Estimates, from a fitted model

For each compound: ML-estimated compression modulus [GPa]; ML-estimated shear modulus [GPa]; ML-estimated highest phonon frequency [cm⁻¹]
PrNi₂Ge₂C is 135 64 544
NaY(GeO₃)₂ is 90 46 889
PbSr(CO₃)₂ (P2₁/m) is 61 28 1498
Pd(MgN)₂ (Pn3̄m) is 117 68 666
Fe₂Bi₃O₇ is 74 31 637
YSi₁₂Rh₄ is 157 75 457
TaIn₂ is 96 52 205
MoO2.82S0.18 (P6/mmm) is 43.8 26 1016